Estimates, from a fitted model

Columns: ML-estimated bulk modulus [GPa]; ML-estimated volume per atom [Å³ per atom]; ML-estimated thermal conductivity κ [W/(cm K)]
LaGe2 | 71, 23.4, 0.14
TlBaMg2F7 | 58, 14.43, 0.013
CaS6 | 19.6, 24.0, 0.019
GaPt2.95V0.05 | 241, 14.72, 0.13
Tm0.5Sm0.5CrO3 | 196, 11.10, 0.032
Co2Cu3S6 (R-3c) | 93, 16.17, 0.041
Co2Ba3O6 | 104, 15.59, 0.017
LiAl3 | 61, 16.66, 1.2
Bi2CdBa | 34.6, 33.2, 0.12
MgCO0.9F2.1 | 53, 12.02, 0.039
RbZn4N12 | 30.8, 15.58, 0.022
Co2.25Ni0.75C (Pnma) | 240, 9.42, 0.14
Sb2As3Te9 | 36.0, 30.2, 0.0078
LiRbSe | 23.8, 26.6, 0.016
Ga6Eu | 55, 20.7, 0.09
Nd0.58Ga0.42PO4 | 101, 12.17, 0.025
ReHfSrNaS7 | 41.3, 22.4, 0.010
HN3 | 9.3, 10.90, 0.032
NiDyKTe2O7 | 49.3, 15.73, 0.013
PH8I0.95Br0.05N4 | 15.2, 12.16, 0.017
Mo2Os | 313, 15.07, 0.19
EuSe4Si2 | 32.6, 25.8, 0.015
Zn12Pt | 96, 14.72, 0.51
K2IrN3 | 42.5, 18.65, 0.047
NaNdSe2 | 38.6, 27.0, 0.024
Cd1.058Pb0.092In1.7Sn0.15O4 | 156, 13.33, 0.041
Ta0.4W0.6B | 332, 10.56, 0.42
Nb0.9Cr0.1 | 178, 17.54, 0.28
NdGaCo | 73, 19.33, 0.049
Ba2Tl1.6K0.4O5 | 81, 17.79, 0.012
Pt4Bi (I4/m) | 200, 16.76, 0.12
Ge10Ir11 (I4/mmm) | 172, 15.28, 0.11